Rough figures, taken from calculations and perturbed at random

Formula & Symmetry & Case & Method & Remark & Result \\
\hline
bulk hexagonal BN & - & 1NN complex of the V_N defect with the B monovacancy & approximate HSE06 & the host may rearrange around v_B–v_N(+2); the host may rearrange around v_B–v_N(+1) & E(+2/+1) − E_VBM -0.06 eV \\
bixbyite In2O3 & - & interstitial O & approximate HSE06 & - & +2/+1 charge-state transition energy above the VBM 0.7 eV \\
orthorhombic Si2N2O & - & vacancy on the Si site & approximate HSE06 & a lower state of v_Si(+1) may be missing; v_Si can rearrange into a lower defect & ε(+1/0) above the valence band maximum 0.99 eV \\
α-Al2O3 & - & La_Al-Cu_i pair & approximate HSE06 & - & neutral binding energy 0.7 eV \\
diamond & - & nearest-neighbour pair of a single Be atom replacing C and one C atom in an interstitial position & approximate HSE06 & Be_C–C_i(+2) has rearranged away from the named sites; Be_C–C_i(0) has rearranged away from the named sites & energy of the +2/0 transition above the valence band top 3.25 eV \\
monoclinic HfO2 & - & Sr on Hf's site next to Y on Hf's site & approximate HSE06 & - & complex binding energy, Sr_Hf(-2) + Y_Hf(-1) → Sr_Hf–Y_Hf(-3) 0.4 eV \\
Si3N4 & - & Zr_int carrying total charge +2, β-phase, unpaired electrons: 2 & approximate r2SCAN & - & migration barrier (along [0 0 1]) 1.32 eV \\
zinc-blende InP & F-43m & Mg_In-H_i pair & approximate HSE06 & - & charge-conserving binding energy for Mg_In(-1) + H_i(+1) → Mg_In–H_i(0) 0.73 eV \\